Machine-learning estimates, not calculations

[ML-predicted r²SCAN+rVV10] P63/mmc Mg(0001) on R-3m KPrS2(10-14) (remark: this method failed a lab check: work of separation): W_sep = 0.44 J/m²
[ML-predicted r²SCAN+rVV10] C2/m Ni3Sn4(001) on F-43m GaAs(100) (remark: this method failed a lab check: work of separation): W_sep = 1.26 J/m²
[ML-predicted r²SCAN+rVV10] Pt2Si(100)/LaInO3(100) stack (remark: this method failed a lab check: work of separation): W_sep = 1.65 J/m²
[ML-predicted r²SCAN+rVV10] NbPd3(112)/rhombohedral Ga2O3(01-12) stack (remark: this method failed a lab check: work of separation): W_sep = 2.47 J/m²